Machine-learning estimates, not calculations

formula	functional	remark	work of separation W<sub>sep</sub> [J/m^2]
ScSb(100) on top of Ti<sub>4</sub>O<sub>5</sub>(100)	ML-predicted r²SCAN+rVV10	-	1.5
Fm-3m Pt(111) on Fm-3m Xe(100)	ML-predicted r²SCAN+rVV10	this method failed a lab check: work of separation	0.3
Ni<sub>2</sub>Ge(100) on top of DyCl<sub>3</sub>(001)	ML-predicted r²SCAN+rVV10	this method failed a lab check: work of separation	0.6
YB<sub>12</sub>(100) on top of La<sub>4</sub>Ti<sub>3</sub>O<sub>12</sub>(10-14)	ML-predicted r²SCAN+rVV10	this method failed a lab check: work of separation	1.5